Estimates, from a fitted model

Each compound, then its ML-estimated total thermal conductivity [W/(m K)]
YSbRh: 10.1
RbNa2I3: 0.93
In0.09Ga0.91Sb: 10.6
Y3InGaAgS8: 1.18
CsAg2Br3: 0.170
In2Fe: 8.4
TmCoSb: 2.38
B5Ba4O16ScZn3: 1.75
KBiSO: 1.10
F4K2Se: 0.90
cubic IrBi3 (No. 204): 2.59
Nb2Te2O9: 1.84
Bi2Te0.17Se2.83: 0.88
NbSb2O: 9.1
OsSnS: 8.0
RbTmSi3S2O14: 2.11